Li (110)/ZnTiO3 (0001) interface by ML-r²SCAN+rVV10 (remark: this method failed a lab check) => ideal work of separation 2.16 J/m2
Pb(111) on MoO2(100) (tugarinovite structure) by ML-r²SCAN+rVV10 (remark: this method failed a lab check) => ideal work of separation 0.71 J/m2
Rh (111)/Mo2C (101) interface by ML-r²SCAN+rVV10 (remark: this method failed a lab check) => ideal work of separation 4.47 J/m2
Al(001) on MoSi2(101) (molybdenum disilicide structure) by ML-r²SCAN+rVV10 (remark: this method failed a lab check) => ideal work of separation 2.54 J/m2
Ru(0001) on VC(001) (rock salt structure) by ML-r²SCAN+rVV10 (remark: this method failed a lab check) => ideal work of separation 3.70 J/m2
Au(001) on Ti-ended Ti2SnC(0001) (211 MAX structure) by ML-r²SCAN+rVV10 (remark: this method failed a lab check) => ideal work of separation 4.49 J/m2
Ru (0001)/Ta-terminated Ta2N (0001) interface by ML-r²SCAN+rVV10 (remark: this method failed a lab check) => ideal work of separation 6.31 J/m2
Al (001)/Mo2N (101) interface by ML-r²SCAN+rVV10 (remark: this method failed a lab check) => ideal work of separation 3.23 J/m2